All values below are estimates from a machine-learned model of what the named method would give, not calculations or measurements. Some random noise has been added.

The ML-estimated HSE06 value of the pair stabilization energy (energy saved by combining two neutral defects into a neutral complex) for the nearest-neighbour pair of substitutional vanadium on the Si site and substitutional Nb on the Si site in Si (Fd-3m) is 2.3 eV.
In the case of a complex of one vacancy and four Sn on adjoining lattice sites in Ge with a single F interstitial attached, the capture energy (drop in energy on adding one neutral interstitial to the neutral cluster) from ML-estimated HSE06 is about 1.13 eV.
ML-estimated HSE06 | a single H interstitial added to a complex of one vacancy and four Te on adjoining lattice sites in germanium | trap binding energy (last interstitial only, all species neutral, positive if trapped) | about 1.0 eV
Q: What is the ML-estimated HSE06 binding energy (neutral pair relative to its separate neutral parts, positive if bound) for substitutional O on the Ge site immediately neighbouring vanadium at an interstitial site in SiGe, ordered as zinc blende (the real alloy is random)? A: 2.67 eV.
With ML-estimated HSE06, the interstitial detachment energy (cost of moving the added interstitial far from the cluster, all species neutral) for B at an interstitial site attached to a complex of one vacancy and two Ga on adjoining lattice sites in germanium is 5.4 eV.
For Au substituting for Si and an extra Zr atom between lattice sites on neighbouring sites in Si, ML-estimated HSE06 gives the neutral complex binding energy as 2.0 eV.
For the defect binding energy (pair and separate parts all uncharged, positive means bound) of a single Sb atom replacing Si immediately neighbouring a substitutional Fe atom in silicon, ML-estimated HSE06 yields 2.2 eV.
With exchange and correlation described by ML-estimated HSE06, the complex binding energy (sum of the two neutral formation energies minus that of the neutral pair) for the 1NN complex of a single Au interstitial with an interstitial Ni atom in SiGe, ordered as zinc blende (the real alloy is random) is 1.5 eV.
In this work, the pairing energy (isolated neutral defects minus neutral pair, positive if bound) for Na at a site normally held by Si adjacent to the Zr_i defect in silicon at the ML-estimated HSE06 level is 3.17 eV.
ML-estimated HSE06 puts the pair binding strength (energy by which the neutral pair lies below its separate neutral constituents) for the Ge vacancy and Sc occupying one Si site on neighbouring sites in SiGe (F-43m) at 2.5 eV.
Within ML-estimated HSE06, the binding energy (neutral pair relative to its separate neutral parts, positive if bound) for the Na_Si substitutional defect with Cr occupying one Ge site as its nearest neighbour in SiGe comes to about 2.0 eV.
Using ML-estimated HSE06, we find that the defect-defect binding energy for the nearest-neighbour pair of an extra C atom between lattice sites and S on the Si sublattice in SiGe (remark: all defects neutral) is 2.2 eV.
Applied to germanium containing substitutional Cd on the Ge site and one F atom in an interstitial position as nearest neighbours, ML-estimated HSE06 gives the binding energy (cost of moving the two defects far apart, all species neutral) as 0.78 eV.
